ML-r2SCAN gives CuLaNi metallic glass (atomic ratio Cu:La:Ni = 70:18:12) (remark: a learned potential made the glass) a formation energy of -0.08 eV per atom.
ML-r2SCAN+rVV10 gives a-P–Y–Hf–Si–O–N (14.8 at.% P, 10.6 at.% Y, 7.6 at.% Hf, 4.9 at.% Si, 31.1 at.% O and 31.1 at.% N) (remark: a learned potential made the glass) a formation energy of -2.28 eV per atom.
ML-r2SCAN+rVV10 predicts that amorphous Ba59Ge20Cu21 oxide (remark: a learned potential made the glass) has a formation energy of -2.47 eV per atom.
ML-r2SCAN predicts that amorphous Fe75Ni9Nb10Co6 (remark: a learned potential made the glass) has a formation energy of 0.12 eV per atom.
ML-r2SCAN+rVV10 gives amorphous Nb46Y19Si18La17 oxide (remark: a learned potential made the glass) a formation energy of -3.24 eV per atom.
ML-r2SCAN+rVV10 predicts that amorphous C63Si20N17 at 3.108 g/cm³ (remark: a learned potential made the glass) has a formation energy of 0.18 eV per atom.
ML-r2SCAN+rVV10 predicts that a-InTeSe (atomic ratio In:Te:Se = 6:32:62) (remark: a learned potential made the glass) has a formation energy of 0.02 eV per atom.
ML-r2SCAN gives WMoB metallic glass (atomic ratio W:Mo:B = 60:32:8) (remark: a learned potential made the glass) a formation energy of 0.33 eV per atom.